Calculated results with some random noise added

compound; symmetry; system; method; remark; result
4H-SiC; P63mc; nearest-neighbor pair of a N_C substitution and an As atom occupying a Si site; approximate HSE06; -; pair binding energy (As_Si(+1) + N_C(+1) + e⁻ → As_Si–N_C(+1)) 0.31 eV
monoclinic ZrO2; -; Hf_Zr-Si_Zr complex; approximate HSE06; -; reaction energy gain for Hf_Zr(0) + Si_Zr(+1) → Hf_Zr–Si_Zr(+1) -0.21 eV
α-quartz GeO2; P3121; P_Ge-V_O pair; approximate HSE06; P_Ge–v_O(0) is lower with its parts further apart; neutral-state association energy -0.2 eV
β-Ga2O3; C2/m; single Ga vacancy with one Mg atom in place of a host Ga atom as its nearest neighbour; approximate HSE06; "Mg_Ga–v_Ga(+1) can rearrange into a lower defect; the host may rearrange around Mg_Ga–v_Ga(+1); Mg_Ga–v_Ga can rearrange into a lower defect; v_Ga(+1) can rearrange into a lower defect; the host may rearrange around v_Ga(+1); v_Ga can rearrange into a lower defect"; stabilization energy of the pair in Mg_Ga(0) + v_Ga(+1) → Mg_Ga–v_Ga(+1) 0.84 eV
ferroelectric orthorhombic HfO2; -; nearest-neighbour pair of La occupying one Hf site and La at a site normally held by Hf; approximate HSE06; -; binding energy (positive if they attract) (Fermi level at the conduction band's bottom) -0.7 eV
α-Al2O3; -; complex of F substituting for O and Mg at an Al site; approximate HSE06; -; neutral binding energy 8.14 eV
MgO; Fm-3m; Li on Mg's site next to a vacancy of O; approximate HSE06; -; charge-conserving binding energy for Li_Mg(-1) + v_O(+2) → Li_Mg–v_O(+1) 1.86 eV
cubic diamond (C); -; single S atom replacing C with the O_C substitutional defect as its nearest neighbour; approximate HSE06; -; defect-pair binding energy for O_C(0) + S_C(+2) → O_C–S_C(+2) 1.97 eV
wurtzite GaN; P63mc; single H interstitial as a nearest neighbour of a single F interstitial; approximate HSE06; "F_i–H_i can rearrange into a lower defect; F_i can rearrange into a lower defect"; binding energy (positive if they attract) (between neutral defects) 3.93 eV
HfZrO4; Pc; nearest-neighbor pair of yttrium at a hafnium site and tungsten in place of one hafnium atom, an ordered alloy; approximate HSE06; "some electrons of W_Hf–Y_Hf(-4) may be the host's own; some electrons of W_Hf(-3) may be the host's own"; binding energy of the pair in charge state -4 -0.27 eV
diamond cubic Si; Fd-3m; single Au atom replacing Si immediately neighbouring H at an interstitial site; approximate HSE06; -; binding energy at E_F = the conduction band's bottom 1.17 eV
cubic Sc2O3; Ia-3; N at a site normally held by O adjacent to substitutional N on the O site; approximate HSE06; -; binding energy (attraction positive) for N_O(-1) + N_O(-1) → N_O–N_O(-2) 0.01 eV
cubic BAs; -; complex of As occupying one B site and a single Si atom replacing B at nearest-neighbour separation; approximate HSE06; -; binding energy (positive if they attract) (As_B(0) + Si_B(+1) → As_B–Si_B(+1)) 0.25 eV
In0.5Ga0.5As, with In and Ga in alternate (001) planes (the real alloy is mostly random); -; S on As's site next to a vacancy of As; approximate HSE06; -; association energy for S_As(+1) + v_As(+1) → S_As–v_As(+2) -0.29 eV
cubic BN; -; C on B's site next to O on N's site; approximate HSE06; -; defect-pair binding energy for C_B(+1) + O_N(+1) → C_B–O_N(+2) -1.78 eV
alpha-quartz SiO2; P3221; Hf_Si substitution beside boron substituting for silicon; approximate HSE06; -; pair binding energy (B_Si(0) + Hf_Si(0) → B_Si–Hf_Si(0)) 0.14 eV
bixbyite In2O3; -; Si_In-Ti_In pair; approximate HSE06; -; binding energy when E_F lies at the host's own trapped hole's level 0.18 eV
tetragonal rutile SnO2; -; Ga substituting for Sn paired with substitutional In on the Sn sublattice; approximate HSE06; -; pair binding energy at total charge -2 -0.55 eV
wurtzite ZnO; P63mc; Ga substituting for Zn next to interstitial H; approximate HSE06; -; charge-conserving binding energy for Ga_Zn(+1) + H_i(+1) → Ga_Zn–H_i(+2) -0.65 eV
InGaZnO4; P2/m; single Li atom replacing Zn next to Li at a site normally held by Zn, an ordered alloy; approximate HSE06; -; reaction energy gain for Li_Zn(-1) + Li_Zn(0) → Li_Zn–Li_Zn(-1) 0.76 eV
bulk 2H-MoS2; -; 1NN complex of O at a site normally held by S with a vacancy left by a missing Mo atom; approximate HSE06; -; binding energy of the -1 complex 0.26 eV
sphalerite-type CdTe; -; Na substituting for Cd beside Na on the Cd site; approximate HSE06; -; stabilization energy of the pair in Na_Cd(-1) + Na_Cd(-1) → Na_Cd–Na_Cd(-2) -0.46 eV
β-Si3N4; -; single C atom replacing Si and the O-on-N substitution side by side; approximate HSE06; "C_Si–O_N(-7) can rearrange into a lower defect; the host may rearrange around C_Si–O_N(-7); C_Si–O_N(-7) may not be converged; some electrons of C_Si–O_N(-7) may be the host's own; C_Si(-4) can rearrange into a lower defect; some electrons of C_Si(-4) may be the host's own; C_Si(-4) may not be converged; the host may rearrange around O_N(-3); some electrons of O_N(-3) may be the host's own"; defect-pair binding energy for C_Si(-4) + O_N(-3) → C_Si–O_N(-7) 0.62 eV
wurtzite AlN; -; Ge substituting for Al next to an O_N substitution; approximate HSE06; -; binding energy (positive if they attract) (Ge_Al(-1) + O_N(-1) → Ge_Al–O_N(-2)) 2.08 eV